Neural-network predictions for possibly hypothetical materials

- tetragonal Mg2CaWO6 in I4/m, (101) facet, from the bulk band edges: ML-r²SCAN ionisation energy 5.60 eV
- Bi0.5La0.5ScO3/CaHfO3 heterojunction, strained to La0.5Y0.5ScO3 (001): an ML model of a dielectric-dependent hybrid + spin-orbit coupling (remark: this method failed a lab check) valence band discontinuity ΔE_v (positive if higher in La0.5Bi0.5ScO3) 1.20 eV
- rhombohedral NiCoCrTaO6 in R-3, (10-11) facet: an ML model of the study of adsorption in HSE06+D4 (starting from r²SCAN's structures) adsorption energy E_ads of CO calculated using HSE06 with the D4 dispersion correction -1.01 eV
- KTi7(GeO3)16 in Cmm2: ML-r²SCAN formation energy from the elements -2.22 eV per atom
- RaLaCuO4 in I4mm: ML-r²SCAN CBM effective mass 1.32 m₀
- tetragonal HgZnSn2P4 in I-42m, temperature: 300: ML-r²SCAN+rVV10 mean κ_lat at 300 K with no phonon–isotope scattering (r2SCAN phonon BTE) 9.0 W m-1 K-1
- Ti3Sb on amorphous HfO2: ML-r²SCAN (remark: a learned potential made the glass) work of adhesion W_ad for rigid separation 2.29 J/m2
- amorphous Sb7Se46Te47: ML-r²SCAN with HSE06's shift (remark: a learned potential made the glass; this method failed a lab check) estimated E_Tauc 0.67 eV